Estimates for ideal, clean interfaces

CdZnTe2 (100) [P-4m2] [zincblende (110)] on top of C (111) [Fd-3m] by ML-r²SCAN+rVV10 => work of separation (WoS) 1.76 J m-2
Fd-3m LaRh2(110) on Pnma GdAlO3(100) by ML-r²SCAN+rVV10 (remark: this method failed a lab check: work of separation) => work of separation (WoS) 1.88 J m-2
LaCu2 (0001) [P6/mmm] on top of TiAl (101) [P4/mmm] by ML-r²SCAN+rVV10 => work of separation (WoS) 3.07 J m-2
ZrO2 (100) [P42/nmc] on top of SrO (100) [Fm-3m] by ML-r²SCAN+rVV10 => work of separation (WoS) 1.82 J m-2
V3S (101) [I-42m] on top of RuO2 (101) [P42/mnm] by ML-r²SCAN+rVV10 => work of separation (WoS) 4.39 J m-2
V3S (100) [I-42m] on top of BeO (11-20) [P63mc] by ML-r²SCAN+rVV10 (remark: this method failed a lab check: work of separation) => work of separation (WoS) 1.38 J m-2
HoS (100) [Fm-3m] on top of Sb2S3 (101) [Pnma] by ML-r²SCAN+rVV10 (remark: this method failed a lab check: work of separation) => work of separation (WoS) 1.19 J m-2
Pt2Si (101) [I4/mmm] on top of As2Te3 (001) [C2/m] by ML-r²SCAN+rVV10 (remark: this method failed a lab check: work of separation) => work of separation (WoS) 1.15 J m-2
WTe2 (001) [Pmn21] on top of SnO2 (110) [P42/mnm] by ML-r²SCAN+rVV10 (remark: this method failed a lab check: work of separation) => work of separation (WoS) 0.42 J m-2
Ti2AlC (0001) [P63/mmc] on top of CuBSe2 (101) [I-42d] by ML-r²SCAN+rVV10 (remark: this method failed a lab check: work of separation) => work of separation (WoS) 2.97 J m-2
P63/m Ti3Se4(10-10) on Fd-3m YNi2(110) by ML-r²SCAN+rVV10 => work of separation (WoS) 2.11 J m-2
ZrRh3 (100) [Pm-3m] on top of NbGa3 (101) [I4/mmm] by ML-r²SCAN+rVV10 => work of separation (WoS) 4.2 J m-2